Estimated by a model fitted to DFT

Formula & Space group & Case & Method & Result \\
\hline
zinc-blende InP & - & Ba atom occupying an In site paired with Ba substituting for In & ML-HSE06 & binding energy of the complex formed via Ba_In(-1) + Ba_In(-1) → Ba_In–Ba_In(-2) -0.16 eV \\
c-BN & - & Zr on the B site beside a Nb_B substitution & estimated HSE06 & binding energy for E_F pinned at the conduction band's bottom 1.82 eV \\
m-ZrO2 & - & As_Zr-O_Zr pair & ML-predicted HSE06 & stabilization energy of the pair in As_Zr(-1) + O_Zr(0) → As_Zr–O_Zr(-1) 0.99 eV \\
polar orthorhombic HfO2 & - & complex of Fe at an interstitial site and N at a site normally held by O at nearest-neighbour separation & estimated HSE06 & complex binding energy for total charge +7 -1.34 eV \\
zinc-blende CdTe & - & Zr_Cd-Cd_i pair & ML-predicted HSE06 & Fermi-level-dependent binding energy at the conduction band's bottom 0.77 eV \\
HfZrO4 & Pc & In at a site normally held by Hf next to Fe occupying one Zr site, an ordered alloy & ML-predicted HSE06 & binding energy (positive if they attract) (Fe_Zr(-4) + In_Hf(-1) → Fe_Zr–In_Hf(-5)) -0.33 eV \\
θ-Al2O3 & C2/m & nearest-neighbor pair of substitutional strontium on the aluminum sublattice and oxygen on the aluminum site & ML-predicted HSE06 & binding energy of the complex formed via O_Al(0) + Sr_Al(-1) → O_Al–Sr_Al(-1) 1.31 eV \\
zinc-blende GaAs & - & single Zn atom replacing Ga and Ti substituting for Ga on neighbouring sites & ML-estimated HSE06 & binding energy for all-neutral constituents 1.01 eV \\
rutile TiO2 & P42/mnm & nearest-neighbor pair of Si on the O site and substitutional N on the O sublattice & surrogate HSE06 & energy released by the reaction N_O(-1) + Si_O(+6) → N_O–Si_O(+5) 1.41 eV \\
4H-SiC & - & interstitial Na atom paired with the S_Si substitutional defect at nearest-neighbour distance & surrogate HSE06 & stabilization energy of the pair in S_Si(+1) + Na_i(+1) → S_Si–Na_i(+2) -0.14 eV \\
wurtzite GaN & - & complex of P on the Ga site and Sn replacing a Ga atom & ML-estimated HSE06 & defect-pair binding energy for P_Ga(+2) + Sn_Ga(+1) → P_Ga–Sn_Ga(+3) -0.89 eV \\
silicon & - & Ag on Si's site next to interstitial O & estimated HSE06 & binding energy (attraction positive) for Ag_Si(+1) + O_i(0) → Ag_Si–O_i(+1) 0.64 eV \\